crystal; symmetry; system; functional; remark; result
a-Al₀.₇₁W₀.₂₃Sn₀.₀₆O₁.₈₇₅; -; -; ML-r2SCAN+rVV10; a learned potential made the glass; formation energy E_f -2.8 eV per atom
Dy3AgGeSe7; P63; Sr on Ag's site; ML-r2SCAN with HSE06 band edges; "further charges may be stable; 4f levels left out"; (0/+1) thermodynamic transition level above the valence band edge 2.0 eV
VZn2In; P4/mmm; -; ML-r2SCAN; -; predicted band gap 0.0 eV
MgO₂; I4/mmm; -; ML-r2SCAN0; without LO-TO splitting; highest Γ-point phonon frequency 1022 1/cm